CsIn3GaP3TeSe (space group Imm2), temperature: 300 by ML-r2SCAN+rVV10 -> isotopically pure average lattice thermal conductivity at room temperature (r2SCAN, BTE) 2.3 W/(m K)
Al₄BiSb₃ (space group I4̄2m), temperature: 300 by ML-DFT (r2SCAN) -> isotopically pure average lattice thermal conductivity at room temperature (r2SCAN, BTE) 29 W/(m K)
Ba₆Mg₇H₂₆ (space group Immm), at 300 K by ML-DFT (r2SCAN) -> κ_lat without phonon-isotope scattering 4 W/(m K)
Ba₂CaSb₂ (space group Cmc2₁), at 300 K by ML-r2SCAN+rVV10 -> κ_lat without phonon-isotope scattering 1.2 W/(m K)
Mg₃Cd₄Hg₂P₆ (space group P2₁/m), at 300 K by ML-r2SCAN+rVV10 -> κ_lat without phonon-isotope scattering 0.7 W/(m K)
Fe11O16 (space group Cc), at 300 K by ML-r2SCAN+U -> κ_lat without phonon-isotope scattering 5 W/(m K)
Rb₃Tl₂I₅ (space group C2/m) by ML-r2SCAN+rVV10 -> isotopically pure average lattice thermal conductivity at room temperature (r2SCAN, BTE) 0.4 W/(m K)
Nd₆ScIrO₁₂ (space group P2₁), at 300 K by ML-DFT (r2SCAN) -> κ_lat without phonon-isotope scattering 2.8 W/(m K)